Q: What does ML-r2SCAN+rVV10 give for the (001) surface of Ca2ZnP2 (Cmc21)?
A: The surface energy σ is 1.02 J/m2.

Q: What does ML-r²SCAN give for a (121)-oriented Ir$_4$Se surface (#87)?
A: The surface energy σ is 1.03 J/m2.

Q: What does ML-r²SCAN give for a (100)-oriented TaCrGe surface (#216)?
A: The surface energy σ is 1.94 J/m2.

Task: estimate the ML-rev-vdW-DF2 result for a (112)-oriented In$_2$Sb$_2$Te$_5$ surface (#12).
Answer: surface energy σ 0.26 J/m2